ML-r2SCAN with HSE06 band edges predicts that 4H-SiC (0001) with an YRh overlayer (remark: this method failed a lab check) has an electron barrier of 1.33 eV.
ML-r2SCAN+rVV10 predicts that Li3AlSe3 in P21/c has an energy of formation of -1.29 eV per atom.